# Approximate values from a learned model for real and hypothetical materials

When Cs4CdSb2 in R-3m (300 K) is calculated with ML-r2SCAN+rVV10, the heat capacity weighted anharmonic linewidth percent of frequency is 4.76. We ran ML-r²SCAN on ZrAl2GaFe2Ni4 in P-1 and found that its estimated band gap with spin-orbit coupling is 0.01 eV. When Mg4Zr6CuNi in Pm is calculated with ML-r²SCAN, the interband ε2 (1.25 eV) is 35.1. We ran ML-r²SCAN on NbV3Ru4 in P4/mmm and found that its volume is 14.0 Å³ per atom.